Estimates for ideal, clean interfaces

When the TiGe$_{2}$(010)/ThS$_{2}$(001) interface is calculated with surrogate r2SCAN+rVV10 (remark: this method failed a lab check: work of separation), the work of separation is 1.07 J/m².

We ran surrogate r2SCAN+rVV10 on Pm-3m TiRu(100) on I-42d ZnSiAs2(100) (remark: this method failed a lab check: work of separation) and found that its work of separation is 2.93 J/m².